# Estimates from a network trained on simulations (not first-principles results)

With ML-DD-r²SCANH with spin-orbit coupling, we obtain for Zn$_2$BiPSe$_2$ [P3m1, #156] a predicted band gap of 1.09 eV.
Calculations on Ba diffusing interstitially in BaB$_2$O$_4$ [P6$_3$22, #182] (ion charge: 2, path: the easiest) with ML-HSE06 on a learned potential's paths yield a migration barrier of 1.03 eV.
With ML-RPBE, we obtain for MnNi$_2$GaN(10$\bar{1}$1) surface [P$\bar{3}$m1, #164] an adsorption energy of H by RPBE of -0.24 eV.
With ML-r²SCAN, we obtain for Nb$_4$GaSnC$_2$ [P$\bar{6}$m2, #187] a predicted band gap of 0.00 eV.
With ML-r²SCAN, we obtain for TiPdZn6 [P4/mmm] a formation energy of -0.25 eV/atom.
Calculations on interstitial H in AgZnAuSiTe4 [I-4] with an ML model of the study of a defect (r²SCAN, against HSE06's band edges) (remark: further charges may be stable) yield a defect's formation energy in mid-gap, under the growth that favours it of 1.57 eV.
Calculations on CdBe$_3$Se$_4$ [P$\bar{4}$3m, #215] with ML-r²SCAN and r²SCAN+rVV10 yield a static dielectric constant of 8.4.
Calculations on P-62m Pd2Ge(10-10) on P-4m2 InGaP2(100) [zincblende (110)] with ML-r²SCAN+rVV10 with HSE06 band edges (remark: this method failed a lab check) yield an electron barrier of 1.00 eV.
With ML-r²SCAN with HSE06's shift, we obtain for non-crystalline Mg$_{17}$Nb$_{11}$As$_8$Se$_{64}$ (remark: a learned potential made the glass; this method failed a lab check) a predicted Tauc gap of 1.74 eV.
With ML-r²SCAN, we obtain for a Mo$_3$Ir/amorphous HfO$_2$ gate stack, interfacial oxygen 7 nm⁻² (remark: a learned potential made the glass) a unrelaxed work of separation of 2.86 J/m².
Calculations on GaCrSiO$_5$(110) surface [Pnma, #62] with ML-r²SCAN yield an ionization energy of 6.65 eV.
Calculations on Sc$_6$BAs$_2$S$_3$ [C2/m, #12] with ML-r²SCAN yield a predicted band gap of 0.00 eV.
With ML-r²SCAN, we obtain for Sr and Zn on each other's sites in Sr$_3$Zn$_3$Te$_2$O$_{12}$ [Ia$\bar{3}$d, #230] (charge: 0) an energy to exchange two nearby atoms of 3.35 eV.
Calculations on KPt2S3 [P-3m1] with ML-HSE yield a predicted band gap of 2.10 eV.
Calculations on LaScPd(100) surface [C2/m, #12] with ML-r²SCAN+rVV10 yield a surface energy of 1.05 J/m2.
Calculations on W$_3$S$_4$(01$\bar{1}$2) surface [R$\bar{3}$, #148] with ML-r²SCAN yield a work function of 5.30 eV.
With ML-r²SCAN, we obtain for HfWO$_5$ [P4/nmm, #129] (T = 300 K) an isotopically pure lattice thermal conductivity of 3.7 W/(m K).
With ML-HSE06 with spin–orbit coupling, we obtain for In0.625Al0.375P/GaAs0.3125P0.6875 on AlAs0.8125Sb0.1875(001) (remark: this method failed a lab check) an electron barrier from the first layer into the second of -0.26 eV.
Calculations on PdGe$_4$ [C2/m, #12] with ML-r²SCAN+rVV10 yield a formation energy of -0.03 eV/atom.
Calculations on the Ta$_5$Si$_3$/GaN (10$\bar{1}$0) interface with ML-r²SCAN with HSE06 band edges (remark: this method failed a lab check) yield an electron barrier of 0.84 eV.
Calculations on V5Si9Ge6Ru20 [I-4m2] with ML-GGA-PBEsol yield a shear modulus of 112 GPa.
Calculations on Tl (0001) on CaWO$_4$ (001) with ML-r²SCAN+rVV10 (remark: this method failed a lab check) yield a work of separation of 0.33 J/m².
Calculations on MgIn$_2$SnP$_4$ [I$\bar{4}$2m, #121] with ML-r²SCAN+rVV10 yield a mean electron effective mass of 0.131 m_e.
Calculations on non-crystalline Si$_{0.84}$Ta$_{0.1}$La$_{0.06}$O$_{1.419}$N$_{0.4}$ with an ML model of a learned potential yield a density of 3.27 g/cm³.